Predictions of a model fitted to DFT for possibly hypothetical materials (not calculations).

compound, theory, interface energy [J/m²]
AlAs(001)/V3Pd interface, ML-r²SCAN, 0.82
BP(110)/Na interface, ML-r²SCAN, 0.85
SiGe(110)/Ta2Si interface, ML-r²SCAN, 1.43
"Si(110)/W5Si3 interface, with As segregation", ML-r²SCAN, 1.31
3C-SiC(110)/TaRu interface, ML-r²SCAN, 1.37
AlN(0001)/FePt interface, ML-r²SCAN, 2.53
La on c-BN(110), ML-r²SCAN, 1.87
AlGaAs2(001)/V2H interface, ML-r²SCAN, 0.91